Read every value below as a machine-learned estimate of what the stated method would give, not as a calculation or measurement. Some random noise has been added.

The predicted interfacial segregation energy for a single Ag interstitial at the plane of contact between ScNiSi and Si(001) (remark: an idealized interface), using surrogate r²SCAN, is -2.26 eV.
In the case of an interface between amorphous La0.6Al0.4O1.5 and Ge(001) containing the N_Ge substitutional defect (remark: an idealized interface; a learned potential made the glass), the interfacial segregation energy (energy at the preferred interface site, taking the semiconductor interior as zero) from surrogate r²SCAN is -1.2 eV.
If you need the trapping energy (energy released when the neutral cluster binds one more neutral interstitial) for the Ti interstitial held at a vacancy with three Ga on neighbouring lattice sites in diamond-cubic germanium, surrogate HSE gives 2.5 eV.
For a system consisting of Cr(110) deposited over Cl at 6.4 atoms per nm² on FeB-structured TiB(210) (remark: not checked against measurements), the surrogate r²SCAN relaxed separation work is 0.3 J/m2.
What does surrogate r2SCAN+rVV10 give for the relaxed adhesion energy (work per area to split the interface, minimized over which surface keeps the impurity) of Pt(001) deposited over N impurities at 3.5e14 cm⁻² on rutile-structured IrO2(100) (remark: this method has passed no lab check, and failed one on pairs that react)? about 2.7 J/m2.
The association energy (positive means attraction) for neutral defects for a defect pair of an interstitial cobalt atom and an interstitial vanadium atom in zircon-type ZrSiO<sub>4</sub>, according to surrogate HSE, is 0.93 eV.
Entry for the complex formed by rhenium replacing zirconium and bismuth replacing oxygen (Re(Zr)–Bi(O)) in monoclinic zirconium oxide (P2_1/c): surrogate HSE complex binding energy (positive means attraction) for neutral defects = 2.0 eV.
In the surrogate r²SCAN description of Rh(111)/K2NiF4-structured Sr2TiO4(001) with 6.7 B atoms per square nanometre between film and substrate (remark: not checked against measurements), the relaxed interfacial work of separation is 2.6 J/m2.
